Approximate values: calculated results with some random noise added.

For Br on Te's site next to a vacancy of Cd in zinc-blende CdTe (F-43m), the approximate HSE06 pair binding energy (energy cost of separating the pair) for neutral pair from neutral constituents is 1.6 eV.
Next is B on Ga's site next to N on As's site in zinc-blende GaAs (F-43m), where approximate HSE06 puts the pair binding energy (energy cost of separating the pair) for neutral pair from neutral constituents at -0.83 eV.
Approximate HSE06 puts the pair binding energy (energy cost of separating the pair) for neutral pair from neutral constituents for As on N's site next to Si on Ga's site in wurtzite GaN (P63mc) at -0.27 eV.
Our approximate HSE06 estimate of the pair binding energy (energy cost of separating the pair) for neutral pair from neutral constituents for the W-vacancy pair (W_Mo–V_S) in molybdenite (MoS₂) (P6₃/mmc) is -0.21 eV.
We consider the Sc-Ta pair (Sc_Hf–Ta_Hf) in m-HfO₂, for which the approximate HSE06 pair binding energy (energy cost of separating the pair) for neutral pair from neutral constituents is about 4.32 eV.
The approximate HSE06 number for the pair binding energy (energy cost of separating the pair) for neutral pair from neutral constituents of the P-Ti pair (P_Si–Ti_Hf) in hafnon (HfSiO₄) is 3.3 eV.
[approximate HSE06] The pair binding energy (energy cost of separating the pair) for neutral pair from neutral constituents for Be on Ga's site next to C on As's site in zinc-blende GaAs (F-43m) is about -0.74 eV.
The approximate HSE06 prediction for the pair binding energy (energy cost of separating the pair) for neutral pair from neutral constituents of the Al-Li pair (Al_Si–Liᵢ) in alpha-quartz SiO₂ (P3₂21) is 8.04 eV.
In approximate HSE06, the pair binding energy (energy cost of separating the pair) for neutral pair from neutral constituents associated with the Be-Te pair (Be_Ga–Te_As) in cubic GaAs is 1.9 eV.
In approximate HSE06, the pair binding energy (energy cost of separating the pair) for neutral pair from neutral constituents associated with the Zr-vacancy pair (Zr_Si–V_Si) in low quartz (SiO₂) (remark: Zr_Si–v_Si can rearrange into a lower defect) is 2.42 eV.
For a system consisting of the Mg-vacancy pair (Mg_Ga–V_Ga) in 3C-GaP (remark: Mg_Ga–v_Ga(0) can rearrange into a lower defect; Mg_Ga–v_Ga can rearrange into a lower defect; v_Ga can rearrange into a lower defect), the approximate HSE06 pair binding energy (energy cost of separating the pair) for neutral pair from neutral constituents is about 0.80 eV.
The approximate HSE06 value of the pair binding energy (energy cost of separating the pair) for neutral pair from neutral constituents for the B-B pair (B_Si–B_Si) in sinoite (Si₂N₂O) (remark: the host may rearrange around B_Si–B_Si(0)) is about 1.67 eV.
